Machine-learning estimates, not calculations

- Cmcm TaB(001) on P63/mmc PdTe(10-11): ML-predicted r2SCAN+rVV10 interfacial work of separation 2.8 J/m2
- BeS(110) (F-43m)/InSe(0001) (P6_3/mmc) interface: ML-predicted r2SCAN+rVV10 interfacial work of separation 0.2 J/m2
- ZrH2(101) (I4/mmm)/TbZn(111) (Pm-3m) interface: ML-predicted r2SCAN+rVV10 interfacial work of separation 2.1 J/m2
- Cu3Au(100) (Pm-3m)/LaRh2(110) (Fd-3m) interface: ML-predicted r2SCAN+rVV10 interfacial work of separation 3.2 J/m2
- V3Si(100) (Pm-3n)/Co(10-11) (P6_3/mmc) interface: ML-predicted r2SCAN+rVV10 interfacial work of separation 4.5 J/m2
- Ru4Si3(010) (Pnma)/Ca3VN3(010) (Cmcm) interface: ML-predicted r2SCAN+rVV10 (remark: this method failed a lab check: work of separation) interfacial work of separation 1.3 J/m2
- I4/mmm Ba2SnO4(001) on Fm-3m Ba2MgWO6(100): ML-predicted r2SCAN+rVV10 interfacial work of separation 2.5 J/m2
- Al(100) (Fm-3m)/Mo2B(211) (I4/mcm) interface: ML-predicted r2SCAN+rVV10 interfacial work of separation 3.9 J/m2